Estimated by a model fitted to DFT

ML-r²SCAN+rVV10 gives the Zr(10-11) [P63/mmc]/Pt2B(0001) [P63/mmc] interface a work of separation of 4.72 J m⁻².

ML-r²SCAN+rVV10 predicts that the Ta2Si(112) [I4/mcm]/YOF(0001) [R-3m] interface (remark: this method failed a lab check: work of separation) has a work of separation of 0.8 J m⁻².

ML-r²SCAN+rVV10 predicts that Cmcm YSi(010) on R-3m Ca2PI(0001) (remark: this method failed a lab check: work of separation) has a work of separation of 0.51 J m⁻².

ML-r²SCAN+rVV10 predicts that the Ni3N(0001) [P6322]/V3S(110) [I-42m] interface has a work of separation of 3.95 J m⁻².

ML-r²SCAN+rVV10 gives the LiZn(110) [Fd-3m]/LiTl(100) [Pm-3m] interface a work of separation of 1.41 J m⁻².

ML-r²SCAN+rVV10 predicts that the TmTl(100) [Pm-3m]/Si(110) [Fd-3m] interface (remark: this method failed a lab check: work of separation) has a work of separation of 3.12 J m⁻².

ML-r²SCAN+rVV10 predicts that Pm-3m TmAu(110) on Amm2 BaTiO3(010) (remark: this method failed a lab check: work of separation) has a work of separation of 1.83 J m⁻².

ML-r²SCAN+rVV10 predicts that the SnO2(100) [P42/mnm]/As2Te3(201) [C2/m] interface has a work of separation of 0.31 J m⁻².

ML-r²SCAN+rVV10 gives the LiC(101) [Immm]/TaON(111) [P21/c] interface a work of separation of 0.64 J m⁻².

ML-r²SCAN+rVV10 predicts that the MgAu(100) [Pm-3m]/ZrO2(100) [Pca21] interface (remark: this method failed a lab check: work of separation) has a work of separation of 1.48 J m⁻².

ML-r²SCAN+rVV10 predicts that Pm-3m Ti3InN(100) on Pnma CoB(110) has a work of separation of 4.47 J m⁻².

ML-r²SCAN+rVV10 gives the Au(111) [Fm-3m]/ZrNi3(10-10) [P63/mmc] interface a work of separation of 3.32 J m⁻².

ML-r²SCAN+rVV10 predicts that TiN(001) on Ta-ended Ta2N(10−11) (ε-Fe2N structure) (remark: this method has passed no lab check, and failed one on pairs that react) has a work of separation of 2.77 J m⁻².

ML-r²SCAN+rVV10 gives Co(0001) on MoB2(01−12) (rhombohedral MoB2 structure) (remark: this method has passed no lab check, and failed one on pairs that react) a work of separation of 3.74 J m⁻².

ML-r²SCAN+rVV10 gives P4/mmm Sr2Nb5O9(001) on Cmce LaOS(201) (remark: this method failed a lab check: work of separation) a work of separation of 1.24 J m⁻².

ML-r²SCAN+rVV10 gives P2/c InTaO4(110) on F-43m AlSb(110) a work of separation of 1.07 J m⁻².

ML-r²SCAN+rVV10 gives P63/mmc NbSe2(0001) on P-3m1 Sc2C(0001) a work of separation of 3.97 J m⁻².

ML-r²SCAN+rVV10 predicts that Cmc21 Rb2Se3(010) on F-43m ZnS(110) has a work of separation of 0.29 J m⁻².

ML-r²SCAN+rVV10 gives P63/mmc Zr(0001) on I4/mcm Ta5Si3(211) a work of separation of 3.97 J m⁻².

ML-r²SCAN+rVV10 gives I4/mmm Dy2O2Te(101) on R-3m NaInS2(10-11) a work of separation of 0.93 J m⁻².

ML-r²SCAN+rVV10 gives Pnma GdScO3(110) on Fdd2 PtF4(010) a work of separation of 2.77 J m⁻².

ML-r²SCAN+rVV10 predicts that P-421c Pd4S(100) on Pm-3m YZn(110) has a work of separation of 4.04 J m⁻².

ML-r²SCAN+rVV10 predicts that the SrNb4O6(001) [P4/mmm]/MoN(10-10) [P63mc] interface has a work of separation of 1.92 J m⁻².

ML-r²SCAN+rVV10 predicts that V-terminated cubic perovskite-structured SrVO3(001) with a NiAl(110) overlayer (remark: this method has passed no lab check, and failed one on pairs that react) has a work of separation of 1.49 J m⁻².

ML-r²SCAN+rVV10 gives the WC(10-11) [P-6m2]/KSmS2(0001) [R-3m] interface (remark: this method failed a lab check: work of separation) a work of separation of 0.37 J m⁻².

ML-r²SCAN+rVV10 gives the LaZn(110) [Pm-3m]/AlP(100) [F-43m] interface (remark: this method failed a lab check: work of separation) a work of separation of 2.2 J m⁻².

ML-r²SCAN+rVV10 gives Fd-3m Pd13Te3(111) on Fd-3m LaRu2(111) a work of separation of 3.71 J m⁻².

ML-r²SCAN+rVV10 gives the LuMg(110) [Pm-3m]/CuBSe2(101) [I-42d] interface (remark: this method failed a lab check: work of separation) a work of separation of 2.2 J m⁻².

ML-r²SCAN+rVV10 gives the Ta2N(11-2-1) [P-31m]/InAs(110) [F-43m] interface (remark: this method failed a lab check: work of separation) a work of separation of 2.2 J m⁻².

ML-r²SCAN+rVV10 predicts that the Li3N(10-10) [P6/mmm]/CaGeN2(110) [I-42d] interface has a work of separation of 1.2 J m⁻².

ML-r²SCAN+rVV10 gives the LaMg2(100) [Fd-3m]/Ba2ZrO4(001) [I4/mmm] interface (remark: this method failed a lab check: work of separation) a work of separation of 1.31 J m⁻².

ML-r²SCAN+rVV10 predicts that Pm-3m MgAu(111) on C2/c LaNbO4(010) (remark: this method failed a lab check: work of separation) has a work of separation of 0.86 J m⁻².